## RhMg (I-42m)
ML-r²SCAN results
direction-averaged coefficient of linear thermal expansion (CLTE) at room temperature: 11 10⁻⁶/K

## Ti35N36 (P-31m)
ML-r²SCAN results
direction-averaged coefficient of linear thermal expansion (CLTE) at room temperature: 7 10⁻⁶/K

## Fe$_{3}$GaO (Pm$\bar{3}$m, No. 221)
ML-r2SCAN, quasi-harmonic to first order results
average linear CTE at room temperature (r2SCAN): 15 10⁻⁶/K

## NiGeSn (R-3m)
ML-r2SCAN, quasi-harmonic to first order results
average linear CTE at room temperature (r2SCAN): 16 10⁻⁶/K

## CuSmY$_{2}$ (Cmcm, No. 63)
ML-r2SCAN, quasi-harmonic to first order results
average linear CTE at room temperature (r2SCAN): 11 10⁻⁶/K

## Au$_{6}$Ga$_{2}$La$_{7}$Rh$_{3}$Sc$_{4}$ (R3m, No. 160)
ML-r2SCAN, quasi-harmonic to first order results
average linear CTE at room temperature (r2SCAN): 12 10⁻⁶/K

## Pt$_{7}$Re (Fm$\bar{3}$m, No. 225)
ML-r2SCAN, quasi-harmonic to first order results
average linear CTE at room temperature (r2SCAN): 9 10⁻⁶/K

## H$_{3}$Hf$_{3}$N$_{4}$Ti$_{9}$ (P$\bar{3}$1m, No. 162)
ML-r2SCAN, quasi-harmonic to first order results
average linear CTE at room temperature (r2SCAN): 7 10⁻⁶/K